Output of a DFT surrogate for materials that may not exist (not first-principles results):

| formula | functional | remark | material density [g cm⁻³] |
|---|---|---|---|
| glassy iron-cobalt-germanium (77 at.% Fe, 8 at.% Co and 15 at.% Ge) | ML-DFT-r2SCAN | a learned potential made the glass | 7.79 |
| lead-germanium-arsenic glass (42 at.% Pb, 28 at.% Ge and 30 at.% As) | ML-r2SCAN+rVV10 | a learned potential made the glass | 7.17 |
| amorphous Al86As14 oxide | ML-r2SCAN+rVV10 | a learned potential made the glass | 3.48 |
| amorphous Ge94Ti6 oxynitride with 50% N | ML-r2SCAN+rVV10 | a learned potential made the glass | 4.47 |
| Si-Ca-Mg-O glass (cation ratio Si:Ca:Mg = 53:39:8) | ML-r2SCAN+rVV10 | a learned potential made the glass | 2.76 |
| gallium-antimony-tellurium glass (5 at.% Ga, 72 at.% Sb and 23 at.% Te) | ML-r2SCAN+rVV10 | a learned potential made the glass | 6.06 |
| amorphous Ti61B34C5 | ML-DFT-r2SCAN | a learned potential made the glass | 4.52 |
| amorphous Al70Ge18Pd12 oxide | ML-r2SCAN+rVV10 | a learned potential made the glass | 3.89 |
| amorphous Si55Al38Zr7 oxide | ML-r2SCAN+rVV10 | a learned potential made the glass | 2.69 |
| amorphous Si51N42Al7 oxide | ML-r2SCAN+rVV10 | a learned potential made the glass | 2.73 |
| amorphous Au78Ta22 oxide | ML-r2SCAN+rVV10 | a learned potential made the glass | 8.65 |
| glassy Fe₉Ga | ML-DFT-r2SCAN | a learned potential made the glass | 7.64 |
| Ti-La-Ge-O glass (cation ratio Ti:La:Ge = 57:29:14) | ML-r2SCAN+rVV10 | a learned potential made the glass | 4.81 |
| zinc-antimony-tellurium-selenium glass (15 at.% Zn, 6 at.% Sb, 15 at.% Te and 64 at.% Se) | ML-r2SCAN+rVV10 | a learned potential made the glass | 4.90 |
| amorphous Si46Na31K23 oxide | ML-r2SCAN+rVV10 | a learned potential made the glass | 2.39 |
| P-Zr-O glass (cation ratio P:Zr = 71:29) | ML-r2SCAN+rVV10 | a learned potential made the glass | 3.20 |
| yttrium-zinc-silicon-selenium glass (28 at.% Y, 11 at.% Zn, 31 at.% Si and 30 at.% Se) | ML-r2SCAN+rVV10 | a learned potential made the glass | 4.62 |
| Hf-Y-Nb-Si-O glass (cation ratio Hf:Y:Nb:Si = 38:30:25:7) | ML-r2SCAN+rVV10 | a learned potential made the glass | 6.51 |
| Nb-Al-O glass (cation ratio Nb:Al = 54:46) | ML-r2SCAN+rVV10 | a learned potential made the glass | 4.02 |
| Te-Ti-Al-O glass (cation ratio Te:Ti:Al = 57:29:14) | ML-r2SCAN+rVV10 | a learned potential made the glass | 4.80 |
| glassy cobalt-iron-zirconium-boron (55 at.% Co, 21 at.% Fe, 9 at.% Zr and 15 at.% B) | ML-DFT-r2SCAN | a learned potential made the glass | 7.96 |
| B-Si-O glass (cation ratio B:Si = 63:37) | ML-r2SCAN+rVV10 | a learned potential made the glass | 2.05 |
| antimony-tellurium-selenium glass (46 at.% Sb, 16 at.% Te and 38 at.% Se) | ML-r2SCAN+rVV10 | a learned potential made the glass | 5.53 |
| Si₃₆.₇La₃.₆O₂₁.₅N₃₈.₂ glass | ML-r2SCAN+rVV10 | a learned potential made the glass | 3.28 |
| Hf-Nb-O glass (cation ratio Hf:Nb = 63:37) | ML-r2SCAN+rVV10 | a learned potential made the glass | 7.41 |
| amorphous Ge19As24S30Te27 | ML-r2SCAN+rVV10 | a learned potential made the glass | 4.25 |
| Nb-Hf-O glass (cation ratio Nb:Hf = 73:27) | ML-r2SCAN+rVV10 | a learned potential made the glass | 5.34 |
| amorphous C66B34 oxynitride with 48% N | ML-r2SCAN+rVV10 | a learned potential made the glass | 3.02 |
| glassy cobalt-iron-aluminum (84 at.% Co, 9 at.% Fe and 7 at.% Al) | ML-DFT-r2SCAN | a learned potential made the glass | 8.33 |
| amorphous Si94W6 oxide | ML-r2SCAN+rVV10 | a learned potential made the glass | 2.51 |
| Al-Ca-Ba-O glass (cation ratio Al:Ca:Ba = 55:27:18) | ML-r2SCAN+rVV10 | a learned potential made the glass | 3.54 |
| Ga-Li-B-O glass (cation ratio Ga:Li:B = 48:27:25) | ML-r2SCAN+rVV10 | a learned potential made the glass | 3.79 |